Neural-network predictions for possibly hypothetical materials (not first-principles results).

Task: estimate the ML-r²SCAN+rVV10 result for amorphous K66Hf34 oxynitride with 17% N (remark: a learned potential made the glass).
Answer: formation energy -2.40 eV/atom

Task: estimate the ML-r²SCAN+rVV10 result for a-Ge-Sn-Zn-O (cation ratio Ge:Sn:Zn = 46:34:20) (remark: a learned potential made the glass).
Answer: formation energy -1.69 eV/atom

Q: What does ML-r²SCAN+rVV10 give for a-Al7Te3 (remark: a learned potential made the glass)?
A: The formation energy is -0.10 eV/atom.

Task: estimate the ML-r²SCAN+rVV10 result for amorphous zirconium-hydrogen (84 at.% Zr and 16 at.% H, 2.433 g/cc) (remark: a learned potential made the glass).
Answer: formation energy 0.01 eV/atom

Task: estimate the ML-r²SCAN+rVV10 result for a-Hf-Mg-O (cation ratio Hf:Mg = 73:27) (remark: a learned potential made the glass).
Answer: formation energy -3.57 eV/atom

Task: estimate the ML-r²SCAN+rVV10 result for a-(Zr0.57Hf0.39Ti0.04)O2 (remark: a learned potential made the glass).
Answer: formation energy -3.68 eV/atom

Task: estimate the ML-r²SCAN+rVV10 result for a-B-Mg-Si-O (cation ratio B:Mg:Si = 66:22:12) (remark: a learned potential made the glass).
Answer: formation energy -2.67 eV/atom

Task: estimate the ML-r²SCAN+rVV10 result for a-Pb-Lu-Al-O (cation ratio Pb:Lu:Al = 41:39:20) (remark: a learned potential made the glass).
Answer: formation energy -2.68 eV/atom

Q: What does ML-r²SCAN+rVV10 give for amorphous Hf55Sr28Sc17 oxide (remark: a learned potential made the glass)?
A: The formation energy is -3.65 eV/atom.

Task: estimate the ML-r²SCAN result for zinc-aluminum-zirconium metallic glass (45 at.% Zn, 42 at.% Al and 13 at.% Zr) (remark: a learned potential made the glass).
Answer: formation energy -0.14 eV/atom

Task: estimate the ML-r²SCAN+rVV10 result for amorphous Al58N24P18 oxide (remark: a learned potential made the glass).
Answer: formation energy -2.69 eV/atom

Task: estimate the ML-r²SCAN+rVV10 result for amorphous gallium-indium-magnesium-selenium (27 at.% Ga, 11 at.% In, 8 at.% Mg and 54 at.% Se) (remark: a learned potential made the glass).
Answer: formation energy -0.69 eV/atom